Zn4Ra (space group I4/mmm, No. 139) by ML-r²SCAN, from the Fermi surface -> ⟨ħω_p⟩ 4.91 eV